Machine-learning estimates, not calculations

At the ML-estimated HSE06 level, interstitial Mn beside a F interstitial in 4H-SiC shows an equilibrium binding energy at mid-gap of 1.16 eV.

At the ML-HSE06 level, a nearest-neighbor pair of a F_O substitution and an As_O substitution in o-HfO2 (Pca21) (remark: shallow levels aren't counted) shows a transition level below conduction band (+6/+4) of 4.59 eV.